Approximate values: calculated results with some random noise added.

The predicted segregation energy E_seg from the GaAs interior for Zn substituting for Al or Ga at the Al0.5Ga0.5As/GaAs(001) interface (1.56·10¹⁴ at./cm²), using approximate HSE, is 0.06 eV.
Property: segregation energy E_seg from the In0.5Al0.5P interior; system: Ge_Al, Ge_Ga or Ge_In at the In0.5Al0.5P/In0.5Ga0.5P(001) interface (0.78·10¹⁴ at./cm²); approximate r²SCAN value: 0.04 eV.
According to approximate HSE, the segregation energy relative to bulk silicon for C in place of Ge or Si at the interface of Ge on Si(110) (1.59×10¹⁴ per cm²) equals -0.04 eV.
With the approximate r²SCAN functional, the segregation energy E_seg from the GaN interior for Zn in place of Al or Ga at the interface of AlN on GaN(0001) (2.85×10¹⁴ per cm²) works out to -0.07 eV.
If you need the segregation energy E_seg from the Al0.25Ga0.75N interior for Zn in place of Al or Ga at the interface of Al0.25Ga0.75N on GaN(0001) (2.85×10¹⁴ per cm²), approximate r²SCAN gives -0.1 eV.
For the Si0.5Ge0.5/Si(001) heterojunction with As on an interfacial Ge or Si site (0.84·10¹⁴ at./cm²) (remark: the alloy is an ordered stand-in), approximate r²SCAN gives the segregation energy relative to bulk silicon as about 0.03 eV.
Approximate r²SCAN predicts the segregation energy E_seg from the In0.5Ga0.5As interior for Se substituting for As or P at the In0.5Ga0.5As/InP(001) interface (1.43·10¹⁴ at./cm²) to be about -0.1 eV.
